Estimated by a model fitted to DFT

I4/mcm CuAl2(101) on Pm-3m BaMoO3(100) / estimated r²SCAN+rVV10 / work of separation 1.9 J/m2
tetragonal TiGa₃(001)/tetragonal Sr₂ZnN₂(110) junction / estimated r²SCAN+rVV10 (remark: this method failed a lab check: work of separation) / work of separation 2.04 J/m2
proustite Ag₃AsS₃(112̄0)/B3 AlSb(100) junction / estimated r²SCAN+rVV10 / work of separation 1.27 J/m2
trigonal Si₃N₄(101̄0)/monoclinic LaTaO₄(100) junction / estimated r²SCAN+rVV10 / work of separation 2.2 J/m2